ML-r2SCAN gives AgMgSb (P4̄3m, #215) a shear modulus of 20.7 GPa. ML-r2SCAN predicts that VAsO₅ (P4₂/m, #84) has an electronic permittivity by r2SCAN of 4.41. ML-r2SCAN predicts that Ga₅InN₄ (R3m, #160) has a plasma frequency of 4.02 eV. ML-r2SCAN+rVV10 predicts that Hf2ZrSe6 (P-31m) (temperature: 300) has a mean lattice thermal conductivity with one isotope of each element at 300 K by the Boltzmann equation in r2SCAN of 5.6 W/(m K). ML-r2SCAN gives C₈H₁₆CuN₆O₇ (P1̄, #2) a bulk modulus of 19.6 GPa. ML-r2SCAN predicts that Gd2Zr2O7 (Fd-3m) (remark: without LO-TO splitting) has a highest zone-center phonon frequency of 771 cm-1. ML-r2SCAN gives MoWNb (I4mm, #107) a plasma frequency of 7.01 eV. ML-r2SCAN+rVV10 predicts that Sn₂MnNa₂S₆ (C2/m, #12) has a formation energy of -0.91 eV/atom. an ML model of a dielectric-dependent hybrid + SOC predicts that the lead metastannate–strontium zirconate heterointerface (substrate: Ba₀.₅Pb₀.₅HfO₃(001)) (remark: this method failed a lab check) has an electron barrier from the first layer into the second of 2.00 eV. ML-r2SCAN+rVV10 predicts that the (010) surface of BaBiO2Br (Cmcm) has an ionization energy of 6.13 eV. ML-r2SCAN gives Ta₃LiO₈ (P2₁/c, #14) a shear modulus of 69 GPa. ML-r2SCAN predicts that Mo and Zn on each other's sites in V4ZnMoO9 (R3) (charge: 0) has an energy to exchange two nearby atoms of 0.55 eV. ML-r2SCAN+U, with HSE06's ε∞ gives MgCa₈BaS₈O₈ (R3̄m, #166) a static dielectric constant of 11.7. ML-r2SCAN gives La3Mg2Cu4 (C2/m) a plasma frequency of 3.38 eV. ML-rev-vdW-DF2 predicts that CoSe5 (Cmcm) has a formation energy of -0.09 eV/atom. ML-r2SCAN predicts that the SrVO₃–cadmium telluride (110) interface has an interface energy of 0.21 J/m². ML-HSE06 predicts that an Au substitutional on Si in ZnCu₂SiTe₃S (Cm, #8) (remark: further charges may be stable) has a transition level above valence band (0/-1) of 0.15 eV. ML-r2SCAN predicts that Nb₇Sb₂₃Pt₂₁Rh₁₅ (P2₁/c, #14) has a formation energy of -0.52 eV/atom. ML-HSE06 + SOC gives the Ga₀.₈₁₂₅In₀.₁₈₇₅N–Mg₀.₂₅Cd₀.₁₂₅Zn₀.₆₂₅O heterointerface (substrate: ZnO(101̄0)) (remark: this method failed a lab check) a hole barrier from the first layer into the second of 0.27 eV. ML-r2SCAN+rVV10 predicts that CuZn(110) in contact with magnesium fluoride (100) (rutile structure) (remark: this method failed a lab check) has a work of separation of 0.27 J/m². ML-HSE06 + SOC predicts that the Ga₀.₁₈₇₅In₀.₈₁₂₅P–In₀.₈₇₅Ga₀.₁₂₅As₀.₈₇₅Sb₀.₁₂₅ heterointerface (substrate: InP(001)) (remark: this method failed a lab check) has a hole barrier from the first layer into the second of -0.66 eV. ML-DD-r2SCANH with spin-orbit coupling predicts that WZn₃N₄ (Pmn2₁, #31) has a predicted band gap of 4.07 eV. ML-HSE06 + SOC gives GaAs0.5625P0.4375/In0.125Al0.875As0.6875P0.3125 on In0.4375Ga0.5625As(001) (remark: this method failed a lab check) a hole barrier from the first layer into the second of 0.50 eV. an ML model of a dielectric-dependent hybrid + SOC gives β-In0.25Ga1.75O3/β-Al0.25In0.25Ga1.5O3 on β-AlIn0.5Ga0.5O3(010) (remark: this method failed a lab check) an electron barrier from the first layer into the second of 0.22 eV.